| Compound | Symmetry | Theory | Vibrational Helmholtz energy A_vib at 50 K [meV atom⁻¹] |
|---|---|---|---|
| NaH₂AsO₃ | Pna2₁, orthorhombic | ML-DFT (r2SCAN) | 126.8 |
| MnHf₂S₆ | C2/m, monoclinic | ML-r2SCAN+rVV10 | 40.5 |
| NiInS₃ | R-3, rhombohedral | ML-r2SCAN+rVV10 | 39.5 |
| C₁₀H₈Br₂SnN₂ | Cc, monoclinic | ML-r2SCAN+rVV10 | 188.6 |
| YCuAs₂ | I4/mmm, tetragonal | ML-DFT (r2SCAN) | 26.8 |
| Ti₃Al₂In₈Te₇O₁₆ | Pmmm, orthorhombic | ML-DFT (r2SCAN) | 53.5 |
| Cu2CdSiP4 | Pc | ML-DFT (r2SCAN) | 44.0 |
| BaNaB₉O₁₅ | R3c, rhombohedral | ML-DFT (r2SCAN) | 122.3 |
| Mg2Sn3O8 | C2/m | ML-DFT (r2SCAN) | 70.5 |
| GdPuMn₂As₂O₂ | P4mm, tetragonal | ML-DFT (r2SCAN) | 37.9 |
| BaPtAuSb₂ | P2₁/m, monoclinic | ML-DFT (r2SCAN) | 16.2 |
| NaCrO₂ | C2/m, monoclinic | ML-r2SCAN+U | 68.7 |